Co₂CuGe₂ [Pmma, no. 51]
functional: ML-r²SCAN
ħω_p: 4.20 eV

Y2Lu6Sc2Al8Ag [Cmcm]
functional: ML-r²SCAN
ħω_p: 2.22 eV

ordered Ta₂.₅Nb₀.₅Rh₂ [P4/mmm, no. 123]
functional: ML-r²SCAN
ħω_p: 5.75 eV

Hg₂BiSb [R3m, no. 160]
functional: ML-r²SCAN+rVV10
ħω_p: 4.32 eV